Surrogate-model predictions for real and hypothetical materials (not calculations)

orthorhombic Ru$_{6}$NiFe$_{3}$In$_{4}$Nb$_{4}$ in Amm2, no. 38, (031)-oriented surface | ML-r2SCAN | E$_{vac}$ − E$_{F}$: 4.39 eV
orthorhombic In$_{4}$SbAs$_{3}$O$_{16}$ in Pbca, no. 61 | ML-HSE06 | static k value: 11.4
Li5InSe4 in Pmmn, (001) surface, from the bulk band edges | ML-HSE06 | ionisation energy: 5.67 eV
trigonal Ni$_{8}$CoSc$_{3}$ in P-3m1, no. 164 | ML-r2SCAN | plasma energy: 2.67 eV
Li4MnVO6 in C2 | ML-HSE06 | predicted energy band gap: 2.28 eV
monoclinic LaNbO$_{4}$(22-1)/rhombohedral KHoS$_{2}$(10-11) junction, coincidence cell 2 | ML-r2SCAN+rVV10 with HSE06 band edges (remark: 4f levels left out) | valence band offset E$_{v}$(LaNbO$_{4}$) − E$_{v}$(KHoS$_{2}$): -2.16 eV
amorphous S$_{16}$Se$_{15}$Si$_{19}$Te$_{50}$ | ML-HSE06 (remark: a learned potential made the glass) | predicted bandgap without tail states: 1.77 eV
rhombohedral CdNa$_{3}$F$_{6}$ in R-3, no. 148, (10-14)-oriented surface | ML-r2SCAN+rVV10 | E$_{vac}$ − E$_{F}$: 6.67 eV
monoclinic Ce$_{3}$PTe$_{3}$ in P2$_{1}$/m, no. 11 | ML-r2SCAN+rVV10 | E$_{form}$: -1.71 eV atom⁻¹
C5H4CdN10 in P-1 | ML-r2SCAN+rVV10 | effective mass of electrons: 7.4 mₑ
monoclinic Mg$_{3}$P$_{2}$O$_{8}$(011)/cubic ZrOS(110) junction | ML-r2SCAN+rVV10 with HSE06 band edges | valence band offset E$_{v}$(Mg$_{3}$P$_{2}$O$_{8}$) − E$_{v}$(ZrOS): -2.08 eV
amorphous Ga$_{20}$Ge$_{43}$Se$_{12}$Te$_{25}$ | ML-r2SCAN+D3 (remark: a learned potential made the glass) | per-atom formation energy: -0.12 eV atom⁻¹